Estimated by a model fitted to DFT

Task: estimate the ML-predicted r2SCAN+rVV10 result for a film of YPt₃(100) [Pm3̄m] on ScPO₄(110) [I4₁/amd] (remark: this method failed a lab check: work of separation).
Answer: W_sep 0.9 J/m^2

Task: estimate the ML-predicted r2SCAN+rVV10 result for a film of Ge(110) [Fd3̄m] on CuGaSe₂(101) [I4̄2d].
Answer: W_sep 1.1 J/m^2

Task: estimate the ML-predicted r2SCAN+rVV10 result for a film of Mo₂C(101) [Pbcn] on Hf₂S(0001) [P6₃/mmc].
Answer: W_sep 5 J/m^2

Q: What does ML-predicted r2SCAN+rVV10 give for a film of FePt(101) [P4/mmm] on Ta₂C(011̄1) [P3̄m1]?
A: The W_sep is 3.9 J/m^2.

Task: estimate the ML-predicted r2SCAN+rVV10 result for a film of LaZn(110) [Pm3̄m] on CdF₂(110) [Fm3̄m] (remark: this method failed a lab check: work of separation).
Answer: W_sep 2.3 J/m^2

Q: What does ML-predicted r2SCAN+rVV10 give for a film of Ti₅Si₃(101̄0) [P6₃/mcm] on K(100) [Im3̄m]?
A: The W_sep is 1 J/m^2.

Q: What does ML-predicted r2SCAN+rVV10 give for a film of Li₂Se(110) [Fm3̄m] on Lu₂WO₆(001) [P2/c]?
A: The W_sep is 1 J/m^2.

Q: What does ML-predicted r2SCAN+rVV10 give for a film of Cs₂PtCl₆(110) [Fm3̄m] on VFeSb(110) [F4̄3m]?
A: The W_sep is 1.3 J/m^2.

Task: estimate the ML-predicted r2SCAN+rVV10 result for P63/mmc Tb(10-10) on Pmc21 AlInN2(100) [wurtzite (11-20)] (remark: this method failed a lab check: work of separation).
Answer: W_sep 3.1 J/m^2

Task: estimate the ML-predicted r2SCAN+rVV10 result for P63/mmc Hf(0001) on Cmcm Fe3Al2Si4(001).
Answer: W_sep 4.2 J/m^2

Q: What does ML-predicted r2SCAN+rVV10 give for P63/mmc Ti(10-10) on R-3m Bi2Te2Se(0001) (remark: this method failed a lab check: work of separation)?
A: The W_sep is 2.4 J/m^2.

Task: estimate the ML-predicted r2SCAN+rVV10 result for Im-3m Li(110) on I-42m Zr3GeO8(001) (remark: this method failed a lab check: work of separation).
Answer: W_sep 1.7 J/m^2

Task: estimate the ML-predicted r2SCAN+rVV10 result for C2/m HgCdO2(010) on Fm-3m Xe(100).
Answer: W_sep 0.2 J/m^2

Task: estimate the ML-predicted r2SCAN+rVV10 result for P63/mmc V2AlC(0001) on Pnma PdGe(011).
Answer: W_sep 3.4 J/m^2

Q: What does ML-predicted r2SCAN+rVV10 give for Co(0001) on a LaInO₃(001) (orthorhombic perovskite type) substrate (remark: this method failed a lab check: a work of adhesion's change between two substrates)?
A: The W_sep is 1.8 J/m^2.

Task: estimate the ML-predicted r2SCAN+rVV10 result for a film of Ru₂Si(001) [Pnma] on InI(111) [Cmcm] (remark: this method failed a lab check: work of separation).
Answer: W_sep 1.3 J/m^2